{"formula": "Cs4BaO3", "sg": "P21", "xc": "ML-r2SCAN+rVV10 shifted to the HSE06 gap", "absorption coefficient at 589 nm from direct transitions [per μm]": 0.0}
{"formula": "Li₂SrCeS₄", "sg": "P2/m, #10", "xc": "ML-r2SCAN+rVV10 shifted to the HSE06 gap", "absorption coefficient at 589 nm from direct transitions [per μm]": 0.0}
{"formula": "LiZnP", "sg": "P4/nmm, #129", "xc": "ML-r2SCAN shifted to the HSE06 gap", "absorption coefficient at 589 nm from direct transitions [per μm]": 0.1}
{"formula": "CaYCuTe₂Se", "sg": "Pnma, #62", "xc": "ML-r2SCAN+rVV10 shifted to the HSE06 gap", "absorption coefficient at 589 nm from direct transitions [per μm]": 2.5}
{"formula": "Tl₃OAt", "sg": "P6₃/mmc, #194", "xc": "ML-r2SCAN shifted to the HSE06 gap+SOC", "absorption coefficient at 589 nm from direct transitions [per μm]": 17.5}
{"formula": "Nb2GaBCl2O12", "sg": "P-1", "xc": "ML-r2SCAN+U shifted to the HSE06 gap", "absorption coefficient at 589 nm from direct transitions [per μm]": 0.0}
{"formula": "CsAg2AlF6", "sg": "R-3", "xc": "ML-r2SCAN shifted to the HSE06 gap", "absorption coefficient at 589 nm from direct transitions [per μm]": 0.0}
{"formula": "MgC₄N₄H₂S₆", "sg": "Pbcn, #60", "xc": "ML-r2SCAN+rVV10 shifted to the HSE06 gap", "absorption coefficient at 589 nm from direct transitions [per μm]": 0.0}
{"formula": "Sr₂La₂CuW₂O₁₂", "sg": "R-3m, #166", "xc": "ML-r2SCAN+U shifted to the HSE06 gap", "absorption coefficient at 589 nm from direct transitions [per μm]": 0.0}
{"formula": "Te3H3C2NO2", "sg": "Cm", "xc": "ML-r2SCAN+rVV10 shifted to the HSE06 gap", "absorption coefficient at 589 nm from direct transitions [per μm]": 0.7}
{"formula": "Li₆TaTl₂InS₉", "sg": "P2, #3", "xc": "ML-r2SCAN shifted to the HSE06 gap", "absorption coefficient at 589 nm from direct transitions [per μm]": 0.1}
{"formula": "Sb(SO₄)F₃", "sg": "P2₁2₁2₁, #19", "xc": "ML-r2SCAN+rVV10 shifted to the HSE06 gap", "absorption coefficient at 589 nm from direct transitions [per μm]": 0.0}
{"formula": "Ca₄NbIrO₈", "sg": "Cmmm, #65", "xc": "ML-r2SCAN shifted to the HSE06 gap", "absorption coefficient at 589 nm from direct transitions [per μm]": 0.0}
{"formula": "CoNiSnF₆", "sg": "P312, #149", "xc": "ML-r2SCAN+U shifted to the HSE06 gap", "absorption coefficient at 589 nm from direct transitions [per μm]": 0.0}
{"formula": "KLaSiS4", "sg": "P21", "xc": "ML-r2SCAN+rVV10 shifted to the HSE06 gap", "absorption coefficient at 589 nm from direct transitions [per μm]": 0.0}
{"formula": "Ag₂SiTe₃", "sg": "Cmc2₁, #36", "xc": "ML-r2SCAN+rVV10 shifted to the HSE06 gap", "absorption coefficient at 589 nm from direct transitions [per μm]": 12.9}